Estimated by a model fitted to DFT

{"compound": "P4/mmm NbIr(110) on F-43m AlAs(110)", "method": "ML-predicted r²SCAN+rVV10", "remark": "this method failed a lab check: work of separation", "work of separation per unit area [J/m²]": 2.69}
{"compound": "I4/mcm Ta5Si3(211) on Pnma NiGe(001)", "method": "ML-predicted r²SCAN+rVV10", "work of separation per unit area [J/m²]": 3.46}
{"compound": "P6/mmm TiB2(10-12) on Pnma TiB(001)", "method": "ML-predicted r²SCAN+rVV10", "work of separation per unit area [J/m²]": 6.71}
{"compound": "cubic HfN(100) deposited on fcc Pb(100)", "method": "ML-predicted r²SCAN+rVV10", "work of separation per unit area [J/m²]": 1.32}
{"compound": "Pm-3m NbRh3(100) on P42/mnm CoGa3(001)", "method": "ML-predicted r²SCAN+rVV10", "work of separation per unit area [J/m²]": 4.68}
{"compound": "Fd-3m YIr2(100) on Pm-3m YbHg(100)", "method": "ML-predicted r²SCAN+rVV10", "work of separation per unit area [J/m²]": 3.07}
{"compound": "rhombohedral KPrS2(0001) deposited on monoclinic Bi2Se3O10(100)", "method": "ML-predicted r²SCAN+rVV10", "work of separation per unit area [J/m²]": 0.65}
{"compound": "tetragonal AgIn5Se8(001) deposited on orthorhombic SrHfO3(010)", "method": "ML-predicted r²SCAN+rVV10", "work of separation per unit area [J/m²]": 0.68}
{"compound": "hexagonal HfB2(10-11) deposited on tetragonal PbF4(001)", "method": "ML-predicted r²SCAN+rVV10", "remark": "this method failed a lab check: work of separation", "work of separation per unit area [J/m²]": 4.09}
{"compound": "Ba(110) on C-ended Ti3AlC(111) (antiperovskite structure)", "method": "ML-predicted r²SCAN+rVV10", "remark": "this method has passed no lab check, and failed one on pairs that react", "interface separation energy [J/m²]": 2.08}
{"compound": "hcp Lu(0001) deposited on cubic Cs2GeF6(110)", "method": "ML-predicted r²SCAN+rVV10", "remark": "this method failed a lab check: work of separation", "work of separation per unit area [J/m²]": 0.85}
{"compound": "Pm-3m RuAl(100) on I4/mmm MoSi2(001)", "method": "ML-predicted r²SCAN+rVV10", "work of separation per unit area [J/m²]": 5.9}
{"compound": "cubic ScSb(100) deposited on anti-ThCr2Si2-type La2BiO2(101)", "method": "ML-predicted r²SCAN+rVV10", "work of separation per unit area [J/m²]": 0.86}
{"compound": "hexagonal MnAs(10-11) deposited on α-W(111)", "method": "ML-predicted r²SCAN+rVV10", "work of separation per unit area [J/m²]": 3.52}
{"compound": "P63/mmc Zr(10-11) on P63/mmc Mg(10-10)", "method": "ML-predicted r²SCAN+rVV10", "work of separation per unit area [J/m²]": 2.23}
{"compound": "cubic SrN2O6(110) deposited on cubic AlP(110)", "method": "ML-predicted r²SCAN+rVV10", "work of separation per unit area [J/m²]": 0.57}
{"compound": "tetragonal Ti4O5(100) deposited on hexagonal Cd(0001)", "method": "ML-predicted r²SCAN+rVV10", "work of separation per unit area [J/m²]": 1.22}
{"compound": "Pm-3m PdCu3(100) on Pnma SrHfO3(101)", "method": "ML-predicted r²SCAN+rVV10", "remark": "this method failed a lab check: work of separation", "work of separation per unit area [J/m²]": 1.44}
{"compound": "orthorhombic Pd3S(111) deposited on fcc Rh(111)", "method": "ML-predicted r²SCAN+rVV10", "work of separation per unit area [J/m²]": 3.29}
{"compound": "cubic CsPbF3(100) deposited on cubic Cs2TeBr6(100)", "method": "ML-predicted r²SCAN+rVV10", "work of separation per unit area [J/m²]": 0.22}
{"compound": "face-centered cubic Ni(111) deposited on hexagonal BN(0001)", "method": "ML-predicted r²SCAN+rVV10", "remark": "this method failed a lab check: work of separation", "work of separation per unit area [J/m²]": 1.05}
{"compound": "hexagonal TaSi2(10-10) deposited on cubic CsF(110)", "method": "ML-predicted r²SCAN+rVV10", "remark": "this method failed a lab check: work of separation", "work of separation per unit area [J/m²]": 1.26}
{"compound": "cubic FeCo(110) deposited on tetragonal TiAl3(001)", "method": "ML-predicted r²SCAN+rVV10", "work of separation per unit area [J/m²]": 4.33}
{"compound": "I4/mmm Ca2ZnN2(001) on Pa-3 FeS2(100)", "method": "ML-predicted r²SCAN+rVV10", "work of separation per unit area [J/m²]": 0.84}